Estimated by a model fitted to DFT

Formula	Method	Remark	Work of separation [J/m²]
Ibam SiSe2 (110)/I-4 ZnGa2Te4 (100) junction	surrogate r2SCAN+rVV10	-	0.19
Fe (110)/TiC (110)	surrogate r2SCAN+rVV10	this method has passed no lab check, and failed one on pairs that react	4.68
Pm-3m SrZrO3 (110)/F-43m InAs (110) junction	surrogate r2SCAN+rVV10	-	1.22
P42/mnm Ti2N (110)/Pm-3m HfRu (100) junction	surrogate r2SCAN+rVV10	-	4.81
Ce (111)/ZnO (10−10)	surrogate r2SCAN+rVV10	this method failed a lab check: a work of adhesion's change between two substrates	2.04
I4/mcm CuAl2(101) on P63/m Si3N4(10-10)	surrogate r2SCAN+rVV10	this method failed a lab check: work of separation	2.32
C2/m TaAs2 (10-1)/F-43m AgI (110) junction	surrogate r2SCAN+rVV10	this method failed a lab check: work of separation	0.42
Pm-3m AuZn (110)/Fd-3m LaPt2 (110) junction	surrogate r2SCAN+rVV10	-	2.82
P63/mmc Sr (10-10)/P42/mnm RuIn3 (001) junction	surrogate r2SCAN+rVV10	this method failed a lab check: work of separation	1.76
P63/mmc Ti3Al(0001) on Cmcm BaPdS2(110)	surrogate r2SCAN+rVV10	this method failed a lab check: work of separation	2.14
Pm-3m VTc (110)/Cmcm Fe3Al2Si4 (010) junction	surrogate r2SCAN+rVV10	-	3.76
Im-3m Fe (100)/I4/mcm CoSn2 (110) junction	surrogate r2SCAN+rVV10	-	2.61
Fm-3m SrF2 (110)/Cmc21 HfGeTe4 (010) junction	surrogate r2SCAN+rVV10	-	0.21
I-42m Zr3GeO8 (001)/Fm-3m SrSe (100) junction	surrogate r2SCAN+rVV10	-	0.55
Cmcm NaAlF4 (010)/Pa-3 MgSe2 (110) junction	surrogate r2SCAN+rVV10	-	0.22
P63/mmc Mg (10-10)/Pm-3m RbCaF3 (100) junction	surrogate r2SCAN+rVV10	this method failed a lab check: work of separation	0.59
Im-3m Mo (100)/I4/mmm ZrH2 (101) junction	surrogate r2SCAN+rVV10	-	3.38
F-43m InSb(110) on Fddd Sc2Se3(001)	surrogate r2SCAN+rVV10	-	0.41
I41/amd ZrSiO4 (100)/P21/c Ag2SiS3 (10-1) junction	surrogate r2SCAN+rVV10	-	0.33
Fd-3m Ge (111)/R-3m KNdTe2 (0001) junction	surrogate r2SCAN+rVV10	-	0.37
Fm-3m Cu(110) on Pm-3m CsPbBr3(110)	surrogate r2SCAN+rVV10	this method failed a lab check: work of separation	0.71
P4/mbm Ta3B2(110) on Pm-3m NdHg(100)	surrogate r2SCAN+rVV10	-	3.5
I-42d MgSiAs2(001) on R-3m Cs2O(10-14)	surrogate r2SCAN+rVV10	-	1
P-3m1 TiS2 (0001)/P-43m Cu3TaTe4 (110) junction	surrogate r2SCAN+rVV10	-	0.42
Pm-3m TiIr3 (100)/P42/nmc ZrO2 (100) junction	surrogate r2SCAN+rVV10	this method failed a lab check: work of separation	2.2
Mo (110)/Si-ended La2SiO5 (010)	surrogate r2SCAN+rVV10	this method failed a lab check: a work of adhesion's change between two substrates	1.35
P-4m2 AlGaAs2(001) [zincblende (100)] on Pnma CaZrO3(010)	surrogate r2SCAN+rVV10	-	1.31
I41md TaAs (103)/P63/mmc Ho (10-10) junction	surrogate r2SCAN+rVV10	-	2.98
P42/mnm RuO2 (100)/R-3m LiCoO2 (0001) junction	surrogate r2SCAN+rVV10	this method failed a lab check: work of separation	1.14
Pm-3n Nb3Au (100)/Pm-3m TmIn3 (100) junction	surrogate r2SCAN+rVV10	-	2.95
Pm-3m Ti3InN (100)/I4/mmm SrGa4 (103) junction	surrogate r2SCAN+rVV10	-	2.22
I4/mcm Hf2Ge (112)/P-31c Ti6O (10-10) junction	surrogate r2SCAN+rVV10	-	4.28